At the ML-r2SCAN+U level, GeMnF6 (space group R-3, rhombohedral) shows a universal anisotropy index of 3.8.
According to ML-r²SCAN, Mo2Mn3Ni (space group P63/mmc, hexagonal) has a universal anisotropy index of 0.043.
At the ML-r²SCAN level, Y2RhIrP2 (space group Pmc21) shows a universal anisotropy index of 0.286.
At the ML-r²SCAN level, Sr2RhGa7 (space group P-4m2, tetragonal) shows a universal anisotropy index of 0.210.
According to ML-r²SCAN, Mg7TaZn12Ge4 (space group C2/c) has a universal anisotropy index of 0.69.
At the ML-r²SCAN level, Ba3Sr2Ag2 (space group C2/m, monoclinic) shows a universal anisotropy index of 0.59.
According to ML-r²SCAN, PtAu4 (space group R-3m) has a universal anisotropy index of 1.47.
At the ML-r²SCAN level, MgPtCuIn (space group F-43m) shows a universal anisotropy index of 5.5.
According to ML-r2SCAN+U, Ag3NiNbO5 (space group P1, triclinic) has a universal anisotropy index of 2.9.
According to ML-r²SCAN, BaAu2GeAl (space group P4/nmm, tetragonal) has a universal anisotropy index of 0.57.
At the ML-r²SCAN level, AlF3 (space group Pnma) shows a universal anisotropy index of 1.11.
According to ML-r²SCAN, Hf3ZrN (space group Pm-3m) has a universal anisotropy index of 0.31.
According to ML-r²SCAN, Rb2Pt (space group Fm-3m, cubic) has a universal anisotropy index of 1.32.
At the ML-r2SCAN+U level, Li3MnAl2NbO7 (space group R3m, rhombohedral) shows a universal anisotropy index of 0.81.
According to ML-r²SCAN, Cs2PdAg2 (space group R-3m, rhombohedral) has a universal anisotropy index of 3.6.
At the ML-r²SCAN level, PtIr2Cu (space group C2/m, monoclinic) shows a universal anisotropy index of 0.44.
At the ML-r2SCAN+rVV10 level, MoNBr3 (space group P-1) shows a universal anisotropy index of 3.2.
According to ML-r²SCAN, Sr4Ga2Hg2Rh2N5 (space group P-3m1, trigonal) has a universal anisotropy index of 1.71.
According to ML-r²SCAN, Zr2PdMnCa2 (space group P-6m2, hexagonal) has a universal anisotropy index of 0.47.
At the ML-r²SCAN level, Sr6Si3Ge3Mo5N12 (space group Immm, orthorhombic) shows a universal anisotropy index of 0.60.
According to ML-r²SCAN, NiHfAu4 (space group C2/m, monoclinic) has a universal anisotropy index of 1.80.
At the ML-r²SCAN level, LaMoB (space group Cmcm) shows a universal anisotropy index of 3.7.
According to ML-r2SCAN+rVV10, MgSr3Sb2O (space group I4mm, tetragonal) has a universal anisotropy index of 0.31.
According to ML-r²SCAN, CaNiScO6 (space group P-31c, trigonal) has a universal anisotropy index of 0.73.